Compound; Functional; Remark; Volumetric mass density [g/cm³]
amorphous Zn46Ga30Al24 oxide; ML-r²SCAN+rVV10; a learned potential made the glass; 4.74
a-Ga2O3-ZnO-ZrO2 (40 mol% ZnO and 11.9 mol% ZrO2, balance Ga2O3); ML-r²SCAN+rVV10; a learned potential made the glass; 5.28
amorphous Fe77W13Zr10; ML-r2SCAN meta-GGA; a learned potential made the glass; 9.38
a-PbO-TiO2-ZrO2 (24 mol% TiO2 and 11 mol% ZrO2, balance PbO); ML-r²SCAN+rVV10; a learned potential made the glass; 7.16
a-Ge47Se36As17; ML-r²SCAN+rVV10; a learned potential made the glass; 4.83
a-Se35S33Ge26Si6; ML-r²SCAN+rVV10; a learned potential made the glass; 3.27
amorphous Ga9Se86Si5; ML-r²SCAN+rVV10; a learned potential made the glass; 4.19
amorphous Al2O3-doped SiO2 (8.1 mol% Al2O3); ML-r²SCAN+rVV10; a learned potential made the glass; 2.28
amorphous Si53Nb47 oxide; ML-r²SCAN+rVV10; a learned potential made the glass; 3.13
amorphous Ta78Hf12Cu10 oxide; ML-r²SCAN+rVV10; a learned potential made the glass; 7.73
a-Te52As25Ge23; ML-r²SCAN+rVV10; a learned potential made the glass; 5.26
a-Ge59Fe34Ta7; ML-r2SCAN meta-GGA; a learned potential made the glass; 7.78